{"compound": "AgPt2Te4", "space_group": "#227", "system": "(311) slab", "method": "ML-RPBE", "adsorption energy of COOH by RPBE [eV]": -0.23}
{"compound": "In2TeSe2", "space_group": "#160", "system": "(11-20) slab", "method": "ML-DFT (r2SCAN)", "adsorption energy of H by r2SCAN [eV]": 0.36}
{"compound": "Au3Si2", "space_group": "#166", "system": "(0001) slab", "method": "an ML model of the study of adsorption in HSE06+D4 (starting from r²SCAN's structures)", "adsorption energy of H by HSE06+D4 [eV]": 0.13}
{"compound": "YNiZn4", "space_group": "#51", "system": "(101) slab", "method": "an ML model of the study of adsorption in HSE06+D4 (starting from r²SCAN's structures)", "adsorption energy of H by HSE06+D4 [eV]": -0.76}
{"compound": "AgTa4Se8", "space_group": "P3m1", "system": "(0001) surface", "method": "an ML model of the study of adsorption in HSE06 (starting from r²SCAN's structures)", "adsorption energy of H by HSE06 [eV]": 0.29}
{"compound": "CaYIr4Ga4", "space_group": "#123", "system": "(001) slab", "method": "ML-DFT (r2SCAN)", "adsorption energy of H by r2SCAN [eV]": -0.24}
{"compound": "InAsTe3", "space_group": "#36", "system": "(110) slab", "method": "ML-RPBE", "adsorption energy of OH by RPBE [eV]": 0.79}
{"compound": "ScCuSe2", "space_group": "P63/mmc", "system": "(10-10) surface", "method": "an ML model of the study of adsorption in HSE06 (starting from r²SCAN's structures)", "adsorption energy of CO by HSE06 [eV]": -0.56}
{"compound": "PdBiSe", "space_group": "P213", "system": "(100) surface", "method": "ML-DFT (r2SCAN)", "adsorption energy of OH by r2SCAN [eV]": 0.47}
{"compound": "Mg3ZrO5", "space_group": "#14", "system": "(11-3) slab", "method": "ML-DFT (r2SCAN)", "adsorption energy of Cl by r2SCAN [eV]": -0.27}
{"compound": "Pb2Pd2Te7", "space_group": "Fd-3m", "system": "(111) surface", "method": "an ML model of the study of adsorption in HSE06 (starting from r²SCAN's structures)", "adsorption energy of H by HSE06 [eV]": 0.03}
{"compound": "cadmium metavanadate (CdV2O6)", "space_group": "#62", "system": "(001) slab", "method": "an ML model of the study of adsorption in HSE06+D4 (starting from r²SCAN's structures)", "adsorption energy of H by HSE06+D4 [eV]": -0.77}
{"compound": "Li7RuBi", "space_group": "P3m1", "system": "(0001) surface", "method": "ML-DFT (r2SCAN)", "adsorption energy of S by r2SCAN [eV]": -2.76}
{"compound": "AlCo7", "space_group": "Fm-3m", "system": "(210) surface", "method": "ML-BEEF-vdW, on RPBE's structures", "adsorption energy of H by BEEF-vdW [eV]": -0.48}
{"compound": "Y3IrGa3", "space_group": "#12", "system": "(20-1) slab", "method": "ML-RPBE", "adsorption energy of NH2 by RPBE [eV]": -0.87}
{"compound": "Pd5UTe2", "space_group": "I4/mmm", "system": "(101) surface", "method": "ML-RPBE", "adsorption energy of CO by RPBE [eV]": -0.89}